Estimates for ideal, clean interfaces

According to ML-r²SCAN+rVV10, hexagonal WN(10-10) with a tetragonal Ba$_{2}$Nb$_{5}$O$_{9}$(001) overlayer has an interfacial work of separation of 2.62 J m-2.

At the ML-r²SCAN+rVV10 level, cubic Al(111) with a hexagonal Tb(10-11) overlayer shows an interfacial work of separation of 2.45 J m-2.

According to ML-r²SCAN+rVV10, orthorhombic Bi$_{2}$SiO$_{5}$(110) with a cubic GaP(100) overlayer has an interfacial work of separation of 1.39 J m-2.

At the ML-r²SCAN+rVV10 level, P4/mmm CoPt(101) on I41/amd NbBO4(110) (remark: this method failed a lab check: work of separation) shows an interfacial work of separation of 1.39 J m-2.

At the ML-r²SCAN+rVV10 level, trigonal CaCd$_{2}$As$_{2}$(0001) with an orthorhombic WP$_{2}$(021) overlayer (remark: this method failed a lab check: work of separation) shows an interfacial work of separation of 0.89 J m-2.

At the ML-r²SCAN+rVV10 level, cubic Al(100) with a monoclinic TiO(20-1) overlayer shows an interfacial work of separation of 1.89 J m-2.

According to ML-r²SCAN+rVV10, K(110) on CaWO4(001) (scheelite structure) (remark: this method failed a lab check: a work of adhesion's change between two substrates) has an interfacial work of separation of 0.56 J m-2.

According to ML-r²SCAN+rVV10, cubic BaMoO$_{3}$(100) with a cubic Ti$_{3}$AlC(100) overlayer has an interfacial work of separation of 4.77 J m-2.

According to ML-r²SCAN+rVV10, cubic TiRe(111) with a cubic LuS(100) overlayer has an interfacial work of separation of 2.9 J m-2.

At the ML-r²SCAN+rVV10 level, a Be(0001) coating on ScPO$_{4}$(100) (remark: this method failed a lab check: a work of adhesion's change between two substrates) shows an interfacial work of separation of 0.5 J m-2.

According to ML-r²SCAN+rVV10, cubic AlAs(100) with an orthorhombic BaTiO$_{3}$(100) overlayer has an interfacial work of separation of 1.82 J m-2.

At the ML-r²SCAN+rVV10 level, tetragonal CdZnTe$_{2}$(100) [zincblende (110)] with a tetragonal CrO$_{2}$(110) overlayer (remark: this method failed a lab check: work of separation) shows an interfacial work of separation of 1 J m-2.

At the ML-r²SCAN+rVV10 level, Pm-3m BaMoO3(110) on Ccce AuSn4(001) shows an interfacial work of separation of 0.8 J m-2.

At the ML-r²SCAN+rVV10 level, monoclinic As$_{2}$Te$_{3}$(100) with a tetragonal Ir$_{3}$Si(110) overlayer (remark: this method failed a lab check: work of separation) shows an interfacial work of separation of 2.86 J m-2.

According to ML-r²SCAN+rVV10, rhombohedral InF$_{3}$(01-12) with a trigonal GeO$_{2}$(10-10) overlayer has an interfacial work of separation of 2.46 J m-2.

At the ML-r²SCAN+rVV10 level, monoclinic Cu$_{2}$GeSe$_{3}$(010) with an orthorhombic La$_{3}$TaO$_{7}$(001) overlayer shows an interfacial work of separation of 1.04 J m-2.